- AgNbWO6 (P-1): ML-r²SCAN rigidity modulus 34.5 GPa
- InIrSe3 (indium iridium selenide) (No. 166): ML-r²SCAN+rVV10 rigidity modulus 23.8 GPa
- K5Cu3O4 (potassium copper oxide) (No. 4): ML-r²SCAN+U rigidity modulus 10.8 GPa
- CuZnGeO4 (No. 91): ML-r²SCAN rigidity modulus 71 GPa
- CsPaGeO5 (No. 15): ML-r²SCAN rigidity modulus 31.8 GPa
- Ca4PTe5 (I4/m): ML-r²SCAN+rVV10 rigidity modulus 17.2 GPa
- ScHf3Zn8 (R3m): ML-r²SCAN rigidity modulus 72 GPa
- Cs2NaCaH5 (I4mm): ML-r²SCAN+rVV10 rigidity modulus 10.7 GPa
- Ba2Pd2Y intermetallic (No. 15): ML-r²SCAN rigidity modulus 13.0 GPa
- Ba3BTa2O9 (No. 164): ML-r²SCAN rigidity modulus 95 GPa
- Tl2W2O7 (P21/c): ML-r²SCAN rigidity modulus 28.0 GPa
- CaNiIrAl5 intermetallic (No. 160): ML-r²SCAN rigidity modulus 54 GPa